Learned estimates of DFT results for real and hypothetical materials (not calculations)

Ca1 H1 N3 Ra1 Sr3 [Cmcm, No. 63]
functional: ML-DFT (r2SCAN)
predicted band gap: 1.0 eV

Ba1 O6 P2 [P4_2/mnm, No. 136], native P interstitial
functional: ML-r2SCAN with HSE06 band edges
remark: further charges may be stable
(+/0) CTL above the VBM: 3.9 eV

Mg3 Rb2 Te4 [Ibam, No. 72], (021) surface, from the bulk band edges
functional: ML-r2SCAN+rVV10
ionization potential: 5.0 eV

Al2 H2 S1 Te1 [C2, No. 5]
functional: ML-r2SCAN+rVV10
hole effective mass: 1.2 m0

GaSe monolayer in contact with Ir(111)
functional: ML-r2SCAN+rVV10 with HSE06 band edges
remark: this method failed a lab check
Schottky barrier to the conduction band: 1.0 eV

Fr2 Li1 O4 V1 [P4_122, No. 91]
functional: ML-DFT (r2SCAN)
remark: without LO-TO splitting
highest Γ-point phonon frequency: 867 cm^-1

Ti3C2 [Immm], (103) surface
functional: ML-DFT (r2SCAN)
surface energy: 2.1 J m-2

Yb3Ge5 on diamond(001)
functional: ML-r2SCAN with HSE06 band edges
remark: this method failed a lab check
Schottky barrier to the conduction band: 4.5 eV